Estimates for ideal, clean interfaces

Calculations on Al(100) [Fm$\bar{3}$m] deposited on MgCl$_{2}$(0001) [P$\bar{3}$m1] with estimated r2SCAN+rVV10 (remark: this method failed a lab check: work of separation) yield a work of separation W$_{sep}$ of 0.2 J/m2.

Calculations on Hf$_{3}$Te$_{2}$(001) [I4/mmm] deposited on Ba$_{3}$GeO(010) [Pnma] with estimated r2SCAN+rVV10 (remark: this method failed a lab check: work of separation) yield a work of separation W$_{sep}$ of 0.7 J/m2.

Calculations on NdCd(111) [Pm$\bar{3}$m] deposited on MoO$_{2}$(101) [P4$_{2}$/mnm] with estimated r2SCAN+rVV10 yield a work of separation W$_{sep}$ of 3.3 J/m2.

With estimated r2SCAN+rVV10, we obtain for BaZrO$_{3}$(110) [Pm$\bar{3}$m] deposited on PbSe(100) [Fm$\bar{3}$m] a work of separation W$_{sep}$ of 0.7 J/m2.

Calculations on Y(0001) on Si-ended Mo5Si3(110) (W5Si3 structure) with estimated r2SCAN+rVV10 (remark: this method has passed no lab check, and failed one on pairs that react) yield a work of separation W$_{sep}$ of 3.1 J/m2.

With estimated r2SCAN+rVV10, we obtain for TiGa$_{3}$(001) [I4/mmm] deposited on InSbS$_{3}$(001) [Pnma] (remark: this method failed a lab check: work of separation) a work of separation W$_{sep}$ of 1.5 J/m2.

Calculations on Ag$_{2}$MoO$_{4}$(110) [Fd$\bar{3}$m] deposited on Ga$_{2}$AsP(100) [P$\bar{4}$m2] [zincblende (110)] with estimated r2SCAN+rVV10 yield a work of separation W$_{sep}$ of 1.2 J/m2.

With estimated r2SCAN+rVV10, we obtain for TaNi$_{2}$(110) [I4/mmm] deposited on SnS(100) [Pnma] (remark: this method failed a lab check: work of separation) a work of separation W$_{sep}$ of 1.9 J/m2.

With estimated r2SCAN+rVV10, we obtain for RbAlF$_{4}$(001) [P4/mbm] deposited on AlN(10$\bar{1}$0) [P6$_{3}$mc] a work of separation W$_{sep}$ of 0.3 J/m2.

Calculations on C(111) [Fd$\bar{3}$m] deposited on Cu$_{2}$O(110) [Pn$\bar{3}$m] with estimated r2SCAN+rVV10 yield a work of separation W$_{sep}$ of 1.3 J/m2.

With estimated r2SCAN+rVV10, we obtain for Im-3 IrAs3(100) on P63mc InN(11-20) a work of separation W$_{sep}$ of 1.7 J/m2.

With estimated r2SCAN+rVV10, we obtain for Fe$_{4}$N(100) [Pm$\bar{3}$m] deposited on GaN(110) [F$\bar{4}$3m] (remark: this method failed a lab check: work of separation) a work of separation W$_{sep}$ of 3.1 J/m2.

With estimated r2SCAN+rVV10, we obtain for MoS$_{2}$(0001) [P6$_{3}$/mmc] deposited on 6H SiC(0001)A a work of separation W$_{sep}$ of 1.2 J/m2.

Calculations on RuO$_{2}$(110) [P4$_{2}$/mnm] deposited on CoSn$_{2}$(100) [I4/mcm] with estimated r2SCAN+rVV10 yield a work of separation W$_{sep}$ of 1.7 J/m2.

Calculations on LuMg(100) [Pm$\bar{3}$m] deposited on GaP(100) [F$\bar{4}$3m] with estimated r2SCAN+rVV10 (remark: this method failed a lab check: work of separation) yield a work of separation W$_{sep}$ of 4 J/m2.

Calculations on Fm-3m Cs2SnCl6(100) on I4/mmm SrO2(001) with estimated r2SCAN+rVV10 yield a work of separation W$_{sep}$ of 0.2 J/m2.